Estimates for ideal, clean interfaces

| crystal | theory | remark | interfacial work of separation [J m⁻²] |
|---|---|---|---|
| cubic LaSb(100)/bcc K(100) stack | ML-predicted r2SCAN+rVV10 | - | 0.41 |
| Cmcm VB(010) on P21/m HfS3(001) | ML-predicted r2SCAN+rVV10 | this method failed a lab check: work of separation | 2.53 |
| tetragonal TaO2(110)/fcc Pd(111) stack | ML-predicted r2SCAN+rVV10 | - | 2.09 |
| P-3m1 Li2CeP2(0001) on P-3m1 MgCl2(0001) | ML-predicted r2SCAN+rVV10 | - | 0.21 |
| post-perovskite CaPtO3(110)/M-LiTa3O8(110) stack | ML-predicted r2SCAN+rVV10 | - | 1.93 |
| orthorhombic Co2Si(100)/tetragonal Hf3Ge2(100) stack | ML-predicted r2SCAN+rVV10 | - | 5.53 |
| P-6m2 GaSe(0001) on P21/c NdPO4(010) | ML-predicted r2SCAN+rVV10 | - | 0.23 |
| Ni2B(101)/Ta(110) interface | ML-predicted r2SCAN+rVV10 | this method has passed no lab check, and failed one on pairs that react | 4.93 |
| β-Ta2N(10-10)/rosiaite-type PbSb2O6(10-11) stack | ML-predicted r2SCAN+rVV10 | this method failed a lab check: work of separation | 3.44 |
| I4/mcm Fe2B(101) on Im-3m W(110) | ML-predicted r2SCAN+rVV10 | - | 4.96 |
| rutile-type GeO2(100)/Cr(110) interface | ML-predicted r2SCAN+rVV10 | this method failed a lab check: a work of adhesion's change between two substrates | 3.62 |
| rock-salt HoS(100)/tetragonal MoO2(001) stack | ML-predicted r2SCAN+rVV10 | - | 1.93 |
| tetragonal VNi3(001)/AlB2-type YbSi2(11-20) stack | ML-predicted r2SCAN+rVV10 | - | 3.34 |
| Au(111) on NbN(110) (rock salt structure) | ML-predicted r2SCAN+rVV10 | this method has passed no lab check, and failed one on pairs that react | 2.66 |
| I4/mmm In(101) on Pm-3m LaSn3(100) | ML-predicted r2SCAN+rVV10 | - | 1.25 |
| cubic LaNi2(111)/cubic MgAg(111) stack | ML-predicted r2SCAN+rVV10 | - | 2.03 |
| P63mc Ru7B3(0001) on Pm-3m PrMg(100) | ML-predicted r2SCAN+rVV10 | - | 4.14 |
| hexagonal Hf(10-10)/cubic TbHg(110) stack | ML-predicted r2SCAN+rVV10 | - | 2.87 |
| cubic NaCl(110)/trigonal Se(10-10) stack | ML-predicted r2SCAN+rVV10 | - | 0.2 |
| hexagonal InN(11-20)/cubic SrZrO3(100) stack | ML-predicted r2SCAN+rVV10 | - | 2.35 |
| trigonal Ta2C(01-11)/hexagonal SrAgP(10-10) stack | ML-predicted r2SCAN+rVV10 | this method failed a lab check: work of separation | 1.09 |
| P-6m2 NbN(10-10) on P42/m PdS(100) | ML-predicted r2SCAN+rVV10 | this method failed a lab check: work of separation | 1.07 |
| P4/mmm FePt(001) on I4/mmm Gd2BiO2(001) | ML-predicted r2SCAN+rVV10 | - | 3.59 |
| tetragonal TiSb2(112)/hexagonal FeSn(0001) stack | ML-predicted r2SCAN+rVV10 | - | 2.52 |
| Fm-3m TbN(100) on F-43m BN(100) | ML-predicted r2SCAN+rVV10 | - | 4.44 |
| cubic LaMg2(100)/fcc Ag(100) stack | ML-predicted r2SCAN+rVV10 | - | 1.85 |
| hexagonal Pd2Si(0001)/cubic TiW(110) [bcc (110)] stack | ML-predicted r2SCAN+rVV10 | - | 3.97 |
| tetragonal Ti5Se4(100)/rhombohedral RbNdO2(0001) stack | ML-predicted r2SCAN+rVV10 | this method failed a lab check: work of separation | 0.35 |
| ZrC(001)/Ir(111) interface | ML-predicted r2SCAN+rVV10 | this method has passed no lab check, and failed one on pairs that react | 3.46 |
| hexagonal Pt2Ge(10-10)/rock-salt PaN(100) stack | ML-predicted r2SCAN+rVV10 | - | 3.43 |
| TiSi-terminated Ti5Si3(10−11)/Ni(001) interface | ML-predicted r2SCAN+rVV10 | this method has passed no lab check, and failed one on pairs that react | 4.36 |
| Fm-3m Cu(111) on F-43m AlAs(110) | ML-predicted r2SCAN+rVV10 | this method failed a lab check: work of separation | 1.71 |